Surrogate-model predictions for possibly hypothetical materials:

ML-r²SCAN gives Si(110) covered by Mg2La, with interfacial Ba an interface energy of -0.25 J/m².
ML-r²SCAN gives InGaAs2(001) covered by Ni3B an interface energy of 1.13 J/m².
ML-r²SCAN gives GaP(001) covered by YGe an interface energy of -0.39 J/m².
ML-r²SCAN gives Si(110) covered by Ta5B6, with interfacial Se an interface energy of 1.39 J/m².